orthorhombic O₁₀Sm₂SrTi₃ (Cmcm, orthorhombic) was studied in ML-r²SCAN, where its m_e*[001] equals 1.1 mₑ.
orthorhombic CoS₇Ti₂Y (Ama2, orthorhombic) was studied in ML-r²SCAN, where its largest local moment equals 1.5 μ_B.
Au2SiS3 (Cc) (at 300 K) was studied in ML-r2SCAN+rVV10, where its isochoric volumetric heat capacity equals 1.6 MJ/(m³ K).
Within ML-HSE, cubic Br₆K₂LuNa (Fm3̄m, cubic) is found to have a bandgap calculated with spin–orbit coupling (SOC) of 5.4 eV.